Compound	Symmetry	Case	Method	Remark	Result
ordered MgTe0.25Se0.75	P2221	-	ML-HSE06	-	optical permittivity ε_opt 4.47
amorphous silicon barium oxide (Ba/(Si+Ba) = 0.43)	-	-	ML-r2SCAN+rVV10	a learned potential made the glass	tensile modulus 53 GPa
amorphous Si80Ni20 oxynitride with 15% N	-	-	ML-r2SCAN+rVV10	a learned potential made the glass	formation energy per atom (E_form) -2.47 eV per atom
CaBe3Al3N5	Fmm2	-	ML-r²SCAN	-	estimated electronic band gap 1.34 eV
Pd4AuBi	C2/m	Au and Pd on each other's sites, charge: 0	ML-r²SCAN	-	E_f (close antisite pair) 0.09 eV
film of titanium aluminide (101) on calcium fluoride (110)	-	-	ML-r2SCAN+rVV10 with HSE06 band edges	-	n-SBH 2.95 eV
Ba3Sr12Mg	P4/mmm	-	ML-r²SCAN	-	estimated electronic band gap 0.00 eV
amorphous Zr84Ti16 oxide	-	-	ML-r²SCAN	a learned potential made the glass	static dielectric constant ε0 24.6
natisite-type Li2TiSiO5	-	-	ML-r²SCAN	-	bulk modulus B0 116 GPa
Ce6RhSb2	P-62m	-	ML-r2SCAN+rVV10	-	estimated electronic band gap 0.00 eV
Ti6TaPd9	Pmma	(001) surface plane	ML-r²SCAN	-	WF 4.36 eV
Cs2CoN	I4/mcm	-	ML-r²SCAN	-	formation energy from the elements -0.06 eV per atom